Estimates for ideal, clean interfaces

formula, theory, remark, work of separation [J/m²]
Cu(111) on a KNdTe₂(0001) substrate, ML-estimated r2SCAN+rVV10, this method failed a lab check: work of separation, 0.42
P-3m1 Sc2C(10-10) on Im-3m Li(110), ML-estimated r2SCAN+rVV10, -, 1.45